Estimates for ideal, clean interfaces

Fm-3m NbC(100) on Fm-3m NaCl(110)
functional: ML-r2SCAN+rVV10
remark: this method failed a lab check: work of separation
work of separation: 0.41 J/m²